Properties predicted by machine learning for real and hypothetical materials (not simulated directly):

Within ML-DFT-r2SCAN, monoclinic Mg4MnIn4Sn4Au2 in P2, No. 3 is found to have a ⟨ε2^inter⟩ (800–2500 nm) of 60. Within ML-DFT-r2SCAN, Sc7Ag7Sn4Sb10 in I-43m is found to have a longitudinal speed of sound of 3.9 km/s. Within ML-r2SCAN+U, monoclinic Cs3Rb2Cr5O10 in P2_1/m, No. 11 (at T = 300 K) is found to have a median vg (heat carriers) of 2.6 km/s. cubic CrFePtSi in F-43m, No. 216 was studied in ML-DFT-r2SCAN, where its transport spin polarisation equals 82 %. trigonal CuCo2IrTe6 in P-31m, No. 162 was studied in ML-DFT-r2SCAN, where its D(EF) equals 0.44 per eV per atom. Within ML-DFT-r2SCAN, Ba4PaN4 in C2/m is found to have a calculated density of 5.7 g/cm3. SnF4(001) [I4/mmm] on top of BAs(100) [F-43m] was studied in ML-r2SCAN+rVV10, where its interfacial dipole energy equals 2.3 eV. Within ML-r2SCAN+rVV10, rhombohedral LaYTl2Te7 in R-3m, No. 166 is found to have a reflectance at a wavelength of 650 nm of 39 %.